A fitted model's guesses for possibly hypothetical materials (not calculations)

[ML-r²SCAN+rVV10] bilayer YSiI (remark: this method failed a lab check): separation energy per unit area = 0.266 J/m²
[ML-r²SCAN+rVV10] bilayer AlTlSe₃ (remark: this method failed a lab check): separation energy per unit area = 0.264 J/m²
[ML-r²SCAN+rVV10] bilayer NiZr2As2S2 (remark: this method failed a lab check): separation energy per unit area = 0.386 J/m²
[ML-r²SCAN+rVV10] bilayer RhNbS₄ (remark: this method failed a lab check): separation energy per unit area = 0.342 J/m²
[ML-r²SCAN+rVV10] bilayer LuHBr (remark: this method failed a lab check): separation energy per unit area = 0.233 J/m²
[ML-r²SCAN+rVV10] bilayer Nb₂SiTe₄ (remark: this method failed a lab check): separation energy per unit area = 0.327 J/m²
[ML-r²SCAN+rVV10] bilayer TaCoSe₄ (remark: this method failed a lab check): separation energy per unit area = 0.345 J/m²
[ML-r²SCAN+rVV10] bilayer ZnAl₂S₄ (remark: this method failed a lab check): separation energy per unit area = 0.449 J/m²
[ML-r²SCAN+rVV10] bilayer GeTe2 (remark: this method failed a lab check): separation energy per unit area = 0.334 J/m²
[ML-r²SCAN+rVV10] bilayer TiTaS₄ (remark: this method failed a lab check): separation energy per unit area = 0.339 J/m²
[ML-r²SCAN+rVV10] bilayer HgNiAsBr (remark: this method failed a lab check): separation energy per unit area = 0.360 J/m²
[ML-r²SCAN+rVV10] bilayer V2AgS4 (remark: this method failed a lab check): separation energy per unit area = 0.438 J/m²
[ML-r²SCAN+rVV10] two-layer bismuth (remark: this method failed a lab check): separation energy per unit area = 0.374 J/m²
[ML-r²SCAN+rVV10] bilayer TaPd₂Te₃ (remark: this method failed a lab check): separation energy per unit area = 0.367 J/m²
[ML-r²SCAN+rVV10] bilayer Ca₂NiO₂I₂ (remark: this method failed a lab check): separation energy per unit area = 0.258 J/m²
[ML-r²SCAN+rVV10] bilayer InNi2S2 (remark: this method failed a lab check): separation energy per unit area = 0.437 J/m²